Machine-learning estimates, not calculations

| Crystal | Symmetry | System | Method | Result |
|---|---|---|---|---|
| HfZrO4 | Pc | one As atom in place of a host Zr atom in the first coordination shell of one Ta atom in place of a host Hf atom, an ordered alloy | ML-predicted HSE06 | binding energy (positive if they attract) (As_Zr(-3) + Ta_Hf(-3) → As_Zr–Ta_Hf(-6)) -0.52 eV |
| bulk 2H-MoS2 | - | F interstitial beside a Be_Mo substitution | ML-predicted HSE06 | binding energy of the neutral pair 0.79 eV |
| Si-I | - | Re on Si's site next to Zn on Si's site | surrogate HSE06 | reaction energy gain for Re_Si(+1) + Zn_Si(-1) → Re_Si–Zn_Si(0) 2.19 eV |
| m-HfO2 | - | complex of lithium in place of one hafnium atom and phosphorus on the hafnium site | ML-predicted HSE06 | binding energy (positive if they attract) (Li_Hf(-1) + P_Hf(+1) → Li_Hf–P_Hf(0)) 1.2 eV |
| 4H-SiC | P63mc | complex of substitutional Cl on the Si sublattice and N on the C site | surrogate HSE06 | binding energy (positive if they attract) (between neutral defects) 2.59 eV |
| hexagonal La2O3 | P-3m1 | S on O's site next to interstitial Cu | surrogate HSE06 | pair binding energy (S_O(+4) + Cu_i(+2) → S_O–Cu_i(+6)) -0.91 eV |
| zinc-blende GaAs | F-43m | single In atom replacing Ga and a single K interstitial on neighbouring sites | ML-estimated HSE06 | complex binding energy for total charge +1 0.05 eV |
| wurtzite GaN | P63mc | Ba on Ga's site next to Y on Ga's site | estimated HSE06 | binding energy (positive if they attract) (Ba_Ga(+1) + Y_Ga(0) → Ba_Ga–Y_Ga(+1)) 0.17 eV |
| zinc-blende BN | - | nearest-neighbour configuration of Si occupying one B site and one Ba atom in place of a host B atom | ML-estimated HSE06 | E_B (neutral) 4.42 eV |
| theta-Al2O3 | C2/m | nearest-neighbor pair of a Ga atom occupying an Al site and B in place of one Al atom | ML-HSE06 | association energy for B_Al(0) + Ga_Al(0) → B_Al–Ga_Al(0) 0.03 eV |
| 2H-WSe2 | - | Cd in place of one W atom paired with Ga replacing a Se atom | ML-HSE06 | binding energy (positive if they attract) (between neutral defects) 1.12 eV |
| fluorite CaF2 | - | Cu on Ca's site next to Sb on Ca's site | ML-estimated HSE06 | binding energy (attraction positive) for Cu_Ca(0) + Sb_Ca(+1) → Cu_Ca–Sb_Ca(+1) 0.31 eV |
| beta-Ga2O3 | C2/m | Al_Ga-Cd_Ga complex | ML-predicted HSE06 | binding energy of the complex formed via Al_Ga(0) + Cd_Ga(-1) → Al_Ga–Cd_Ga(-1) 0.05 eV |
| zinc-blende AlAs | F-43m | interstitial Cu next to interstitial H | estimated HSE06 | binding energy for Cu_i(+1) + H_i(-1) → Cu_i–H_i(0) 0.89 eV |
| wurtzite AlN | - | W in place of one Al atom beside substitutional Mn on the Al sublattice | surrogate HSE06 | binding energy (positive if they attract) (Mn_Al(-1) + W_Al(0) → Mn_Al–W_Al(-1)) 0.47 eV |
| bulk 2H-WS2 | - | nearest-neighbour pair of Ti occupying one W site and a single Y atom replacing W | surrogate HSE06 | binding energy of the -2 complex -0.09 eV |
| c-BAs | - | substitutional Ga on the B site directly beside a single H interstitial | ML-estimated HSE06 | binding energy when E_F lies at the conduction band's bottom 0.11 eV |
| diamond-cubic Ge | Fd-3m | Ge monovacancy and Te at a site normally held by Ge on neighbouring sites | estimated HSE06 | binding energy with the Fermi level at mid-gap 2.21 eV |
| zinc-blende InP | - | complex of Mg in place of one In atom and Sr substituting for In | estimated HSE06 | binding energy of the 0 complex 0.44 eV |
| wurtzite ZnO | - | single Ge atom replacing Zn immediately neighbouring Si occupying one Zn site | surrogate HSE06 | binding energy (positive if they attract) (Ge_Zn(0) + Si_Zn(+2) → Ge_Zn–Si_Zn(+2)) 0.06 eV |
| α-quartz silica | - | pair made of Li at an interstitial site and vanadium at an interstitial site | ML-estimated DFT-HSE06 | E_bind (Li(i) (q = +1) + vanadium(i) (q = +1) → (Li(i)–vanadium(i)) (q = +2), positive means attraction) -0.93 eV |
| bixbyite Y2O3 | - | nearest-neighbor pair of O on the Y site and Cl replacing an O atom | ML-HSE06 | binding energy of the pair in charge state -1 2.52 eV |
| SiGe, ordered as zinc blende (the real alloy is random) | - | complex of Ag occupying one Ge site and the Ge vacancy at nearest-neighbour separation | ML-predicted HSE06 | binding energy associated with Ag_Ge(-1) + v_Ge(-1) → Ag_Ge–v_Ge(-2) 1.33 eV |
| bixbyite In2O3 | - | substitutional Si on the In sublattice next to an extra, interstitial K atom | estimated HSE06 | binding energy for Si_In(+1) + K_i(+1) → Si_In–K_i(+2) 0.1 eV |